Learned estimates of DFT results for materials that may not exist (not first-principles results):

## amorphous (Ga₂O₃)₀.₄₉₂(SnO₂)₀.₄₆₂(Al₂O₃)₀.₀₄₆
ML-r2SCAN+rVV10 results
remark: a learned potential made the glass
mass per unit volume: 5.68 g cm⁻³

## amorphous La₂₁Ge₂₂Se₅₇
ML-r2SCAN+rVV10 results
remark: a learned potential made the glass
mass per unit volume: 5.20 g cm⁻³

## amorphous Ti51Al40Ni9
ML-DFT (r2SCAN) results
remark: a learned potential made the glass
mass per unit volume: 4.22 g cm⁻³

## amorphous (ZnO)₀.₇₂₅(Ga₂O₃)₀.₀₈₂(In₂O₃)₀.₀₈₈(SnO₂)₀.₁₀₅
ML-r2SCAN+rVV10 results
remark: a learned potential made the glass
mass per unit volume: 5.91 g cm⁻³

## amorphous Sb₄₀Te₃₂Se₂₅S₃
ML-r2SCAN+rVV10 results
remark: a learned potential made the glass
mass per unit volume: 5.53 g cm⁻³

## amorphous Sn51Si22In18Al9 oxide
ML-r2SCAN+rVV10 results
remark: a learned potential made the glass
mass per unit volume: 5.46 g cm⁻³

## amorphous W26B55Co19
ML-DFT (r2SCAN) results
remark: a learned potential made the glass
mass per unit volume: 11.32 g cm⁻³

## amorphous As41Nb11Se48
ML-r2SCAN+rVV10 results
remark: a learned potential made the glass
mass per unit volume: 4.58 g cm⁻³

## amorphous (SiO₂)₀.₆₂₅(MgO)₀.₃₃₃(Li₂O)₀.₀₄₂
ML-r2SCAN+rVV10 results
remark: a learned potential made the glass
mass per unit volume: 2.55 g cm⁻³

## amorphous Ni59Si37Ta4
ML-DFT (r2SCAN) results
remark: a learned potential made the glass
mass per unit volume: 7.58 g cm⁻³

## amorphous Ta65Nb22B7Pd6
ML-DFT (r2SCAN) results
remark: a learned potential made the glass
mass per unit volume: 13.85 g cm⁻³

## amorphous Co₁₁W₇B₅₇P₂₅
ML-DFT (r2SCAN) results
remark: a learned potential made the glass
mass per unit volume: 5.97 g cm⁻³

## amorphous Fe₇₂Nb₁₄Co₁₄
ML-DFT (r2SCAN) results
remark: a learned potential made the glass
mass per unit volume: 8.04 g cm⁻³

## amorphous Fe₁₆Ge₂₈Te₁₂Se₄₄
ML-r2SCAN+rVV10 results
remark: a learned potential made the glass
mass per unit volume: 4.84 g cm⁻³

## amorphous (Ga₂O₃)₀.₆₃₉(BaO)₀.₃₆₁
ML-r2SCAN+rVV10 results
remark: a learned potential made the glass
mass per unit volume: 5.12 g cm⁻³

## amorphous Zr₅₈Cu₁₈Ta₁₃Ni₁₁
ML-DFT (r2SCAN) results
remark: a learned potential made the glass
mass per unit volume: 8.22 g cm⁻³

## amorphous (HfO₂)₀.₆₈₇(Al₂O₃)₀.₂₀₅(ZrO₂)₀.₁₀₈
ML-r2SCAN+rVV10 results
remark: a learned potential made the glass
mass per unit volume: 7.43 g cm⁻³

## amorphous Al44Ca40Mg16 oxynitride with 22% N
ML-r2SCAN+rVV10 results
remark: a learned potential made the glass
mass per unit volume: 2.96 g cm⁻³

## amorphous Ni₆₁Si₂₅B₁₄
ML-DFT (r2SCAN) results
remark: a learned potential made the glass
mass per unit volume: 7.16 g cm⁻³

## amorphous Si72Cu28 oxide
ML-r2SCAN+rVV10 results
remark: a learned potential made the glass
mass per unit volume: 2.74 g cm⁻³

## amorphous Ge₈Se₄₆S₄₆
ML-r2SCAN+rVV10 results
remark: a learned potential made the glass
mass per unit volume: 3.21 g cm⁻³

## amorphous Ge₂₃Te₅₁S₂₆
ML-r2SCAN+rVV10 results
remark: a learned potential made the glass
mass per unit volume: 4.60 g cm⁻³

## amorphous Si₀.₈Zr₀.₁₂Al₀.₀₈O₀.₇₈₄N₀.₇₈₄
ML-r2SCAN+rVV10 results
remark: a learned potential made the glass
mass per unit volume: 3.14 g cm⁻³

## amorphous Zr₁₀Ge₈₆As₄
ML-r2SCAN+rVV10 results
remark: a learned potential made the glass
mass per unit volume: 5.53 g cm⁻³

## amorphous Zn73W18In9 oxide
ML-r2SCAN+rVV10 results
remark: a learned potential made the glass
mass per unit volume: 6.17 g cm⁻³

## amorphous (La₂O₃)₀.₃₈₉(ZnO)₀.₆₁₁
ML-r2SCAN+rVV10 results
remark: a learned potential made the glass
mass per unit volume: 6.07 g cm⁻³

## amorphous B₀.₇₂P₀.₂₈O₀.₉₀₉N₀.₅₈₁
ML-r2SCAN+rVV10 results
remark: a learned potential made the glass
mass per unit volume: 2.20 g cm⁻³

## amorphous Hf₉P₈Te₃₁Se₅₂
ML-r2SCAN+rVV10 results
remark: a learned potential made the glass
mass per unit volume: 5.08 g cm⁻³

## amorphous (ZrO₂)₀.₆₆₇(Na₂O)₀.₁₂₃(P₂O₅)₀.₁₁₁(SrO)₀.₀₉₉
ML-r2SCAN+rVV10 results
remark: a learned potential made the glass
mass per unit volume: 4.32 g cm⁻³

## amorphous Si35Zr33Ta18Al14 oxide
ML-r2SCAN+rVV10 results
remark: a learned potential made the glass
mass per unit volume: 4.47 g cm⁻³

## amorphous lanthanum tellurium oxide (La₀.₇₁Te₀.₂₉O₁.₆₄₅)
ML-r2SCAN+rVV10 results
remark: a learned potential made the glass
mass per unit volume: 5.96 g cm⁻³

## amorphous Ni₅₉Fe₃₅C₆
ML-DFT (r2SCAN) results
remark: a learned potential made the glass
mass per unit volume: 8.34 g cm⁻³